# Neural-network predictions (not simulated directly)

GdIn24S48Sc7 (No. 146); ML-r2SCANh; formation energy: -1.1 eV per atom
C2IrLa (No. 9); ML-r2SCAN meta-GGA; plasma frequency: 0.8 eV
CaO12W4 (No. 105); ML-r2SCAN meta-GGA; shear modulus: 106 GPa
Au2S4SnZn (No. 12), In on the Zn site (In(Zn)); ML-HSE06 hybrid DFT (remark: further charges may be stable); transition level above valence band (+1/0): 0.9 eV
NaZnBiSb (R-3m), (01-15) surface; ML-r2SCAN meta-GGA; work function: 3.9 eV
calcium metal (No. 229), dilute Cu solute; ML-r2SCAN meta-GGA; heat of solution from its element: 0.7 eV
amorphous hafnium lutetium silicon zirconium oxide (Lu/(Hf+Lu+Si+Zr) = 0.15, Si/(Hf+Lu+Si+Zr) = 0.1, Zr/(Hf+Lu+Si+Zr) = 0.03); ML-r2SCAN with HSE06's shift (remark: a learned potential made the glass; this method failed a lab check); estimated Tauc gap: 5.5 eV
a-NdO1.09N0.27/1L-WS2; ML-r2SCAN with hybrid band edges (remark: a learned potential made the glass; this method failed a lab check; 4f levels left out); electron barrier: 2.3 eV